Machine-learning estimates, not calculations

ZrCoBi(110) (F4̄3m)/NdSe₂(102̄) (P2₁/c) interface by ML-predicted r2SCAN+rVV10 => separation work 1.9 J m-2
Ni₃C(112̄3) (R3̄c)/Au(100) (Fm3̄m) interface by ML-predicted r2SCAN+rVV10 => separation work 3 J m-2
SrBi₂Ta₂O₉(100) (Cmc2₁)/Sr₂TiO₄(001) (I4/mmm) interface by ML-predicted r2SCAN+rVV10 => separation work 1.5 J m-2
Cr₅B₃(001) (I4/mcm)/ZnO(112̄0) (P6₃mc) interface by ML-predicted r2SCAN+rVV10 (remark: this method failed a lab check: work of separation) => separation work 3.4 J m-2
P63/mmc Cr2AlC(0001) on R3m Sb2TeSe2(0001) by ML-predicted r2SCAN+rVV10 (remark: this method failed a lab check: work of separation) => separation work 1.8 J m-2
ZnSe(110) (F4̄3m)/CaSnF₆(011̄2) (R3̄) interface by ML-predicted r2SCAN+rVV10 => separation work 0.5 J m-2
Ni(100) (Fm3̄m)/VN(100) (Fm3̄m) interface by ML-predicted r2SCAN+rVV10 => separation work 2.9 J m-2
P4/mmm FePt(100) on P21/c Co2Al9(001) by ML-predicted r2SCAN+rVV10 => separation work 4.4 J m-2